Rough figures, taken from calculations and perturbed at random

compound; symmetry; case; method; result
monoclinic HfO2; -; vacant O site and W on the Hf sublattice side by side; approximate HSE06; complex binding energy, W_Hf(+2) + v_O(+2) → W_Hf–v_O(+4) -0.2 eV
diamond cubic Si; Fd-3m; nearest-neighbour pair of the F interstitial and the Zn-on-Si substitution; approximate HSE06; defect-pair binding energy for Zn_Si(-1) + F_i(+1) → Zn_Si–F_i(0) 1.04 eV
HfZrO4; Pc; Ga occupying one Hf site and Ti on the Hf sublattice side by side, an ordered alloy; approximate HSE06; binding energy of the -3 complex 0.03 eV
α-GaN; -; O in place of one N atom beside a F_N substitution; approximate HSE06; binding energy (positive if they attract) (F_N(+2) + O_N(+1) → F_N–O_N(+3)) -0.68 eV